compound & symmetry & case & theory & remark & result \\
\hline
tetragonal ZrAgZn & I4mm & - & ML-DFT (r2SCAN) & - & B/G ratio 2.9 \\
orthorhombic SrIrAl2 & Pnma & - & ML-DFT (r2SCAN) & - & average volume per atom 21 Å^3/atom \\
triclinic Ba2SrAu2Al2Te5 & P1 & - & ML-DFT (r2SCAN) & - & crystallographic density Dx 6.0 g/cm³ \\
trigonal BaMoO4 & P-3m1 & - & ML-DFT (r2SCAN) & - & minimum lattice thermal conductivity 0.59 W/(m·K) \\
trigonal Zr2AgFe6 & P-3m1 & - & ML-DFT (r2SCAN) & - & figure of merit ρ0λ 18 ×10⁻¹⁶ Ω m² \\
B & Pnnm & (001) surface & ML-DFT (r2SCAN) & - & directionally averaged tensile surface stress -0.9 N/m \\
triclinic C35H24Cu2N2La14 & P-1 & - & ML-r2SCAN+rVV10 shifted to the HSE06 gap & - & predicted absorption onset energy minus bandgap 0.18 eV \\
LaPdIn6 & P4/mmm & - & ML-DFT (r2SCAN) & - & imaginary part of the interband dielectric function at 2 eV 28 \\
hexagonal LaLuH2Te2 & P-6m2 & - & ML-DFT (r2SCAN) & - & crystallographic density Dx 7.6 g/cm³ \\
Mg6BiSe4 & Cmc21 & - & ML-DFT (r2SCAN) & - & VLT (10 nm film) 64 % \\
monoclinic Rb4MoF7 & C2/m & - & ML-r2SCAN+U & - & energy offset ΔE to the next same-spin valence band 0.01 eV \\
GaSb0.25As0.75/Si0.46875Ge0.46875Sn0.0625 heterojunction on a (110) Ge substrate & - & - & ML-HSE06 with spin–orbit coupling & - & predicted bandgap of Si0.46875Ge0.46875Sn0.0625 0.9 eV \\
tetragonal TiGa6Cu2Pd2Rh & P4/nmm & - & ML-DFT (r2SCAN) & - & average volume per atom 14 Å^3/atom \\
orthorhombic Y6Ru2Al & Immm & - & ML-DFT (r2SCAN) & - & Young modulus 75 GPa \\
Sc2SeIr & P4/mmm & - & ML-DFT (r2SCAN) & - & bulk modulus B 111 GPa \\
rhombohedral HgAsP & R3m & - & ML-r2SCAN and r2SCAN+rVV10 & - & Δn 0.56 \\
rhombohedral Sc3Ga4Co4Sn5Pd3 & R3m & - & ML-DFT (r2SCAN) & - & maximum Drude plasma frequency 3.2 eV \\
tetragonal Sc5IrAu4 & P4/mmm & - & ML-DFT (r2SCAN) & - & Young modulus 107 GPa \\
trigonal CoGaBi2 & P-3m1 & - & ML-DFT (r2SCAN) & - & imaginary part of the interband dielectric function at 5 eV 7.4 \\
CuZn(110) on ThO2(110) (fluorite structure) & - & - & ML-r2SCAN+rVV10 & this method failed a lab check & Wad (capped at 2γ_metal) 0.9 J m⁻² \\
monoclinic Ti3VMn & C2/m & - & ML-DFT (r2SCAN) & - & single-crystal elastic constant C66 50 GPa \\
trigonal Ti6NiSbAs & P3m1 & - & ML-r2SCAN+rVV10 & - & mean sound velocity vm 3.8 km/s \\
Ag2Hf3OF12 & R-3m & - & ML-r2SCAN shifted to the HSE06 gap & - & absorption threshold for vertical transitions at α = 1 μm⁻¹ 6.0 eV \\
trigonal Ba9Sn3As2 & P-3m1 & - & ML-DFT (r2SCAN) & - & DOS(EF) 0.08 per eV per atom \\